1. tetragonal ThAgPO (P4/nmm): ML-DFT-r2SCAN hole mass 0.29 m_e
2. rhombohedral Co(H$_{2}$PO$_{2}$)$_{3}$ (R$\bar{3}$): ML-r²SCAN+rVV10 hole mass 11 m_e
3. cubic TaRhGe (F$\bar{4}$3m): ML-DFT-r2SCAN hole mass 0.7 m_e
4. CsRbNiCl4 (P21/m): ML-r²SCAN+U+rVV10 hole mass 6 m_e
5. tetragonal RbIn$_{4}$As$_{3}$S$_{2}$ (P$\bar{4}$m2): ML-r²SCAN+rVV10 hole mass 0.6 m_e
6. monoclinic CaSn(PO$_{4}$)$_{2}$ (C2/c): ML-DFT-r2SCAN hole mass 3.2 m_e
7. trigonal Tl$_{2}$SiTeO$_{6}$ (P$\bar{3}$1c): ML-r²SCAN+rVV10 hole mass 0.9 m_e
8. tetragonal K$_{3}$Sr$_{2}$CaBr$_{9}$ (I422): ML-r²SCAN+rVV10 hole mass 2.9 m_e
9. orthorhombic NbP$_{2}$O$_{7}$ (Cmm2): ML-DFT-r2SCAN hole mass 7 m_e
10. Ca7Nb8GeH32F16 (P21/c): ML-DFT-r2SCAN hole mass 6 m_e
11. Mn4CuBr10 (C2/m): ML-r²SCAN+U+rVV10 hole mass 2.8 m_e
12. monoclinic CdZn$_{11}$W$_{12}$O$_{48}$ (C2): ML-DFT-r2SCAN hole mass 5 m_e
13. orthorhombic BaMgO$_{2}$ (Cmcm): ML-DFT-r2SCAN hole mass 2.1 m_e
14. trigonal BiCaNiF$_{6}$ (P$\bar{3}$1c): ML-r²SCAN+U hole mass 4 m_e
15. trigonal FeInSe$_{3}$ (P3m1): ML-r²SCAN+rVV10 hole mass 1.4 m_e
16. hexagonal Mg$_{2}$V$_{3}$O$_{8}$ (P6$_{3}$mc): ML-r²SCAN+U hole mass 7 m_e